Estimated by a model fitted to DFT

estimated r2SCAN+rVV10 run on Sr(001) in contact with TiAl-terminated antiperovskite-type Ti3AlN(001) (remark: this method has passed no lab check, and failed one on pairs that react) finished: interface separation energy = 1.2 J/m²
estimated r2SCAN+rVV10 run on cubic V3Sb(100) on hexagonal TaB2(10-12) finished: work of separation per unit area = 4.16 J/m²